Predictions of a model fitted to DFT for possibly hypothetical materials:

Calculations on a W self-interstitial in Nd2W3O12 (neodymium tungsten oxide) [Pbcn] (in the growth that favours it most) with ML-r2SCAN with HSE06 band edges (remark: further charges may be stable) yield a defect formation energy with E_F halfway between the VBM and CBM of 4.48 eV.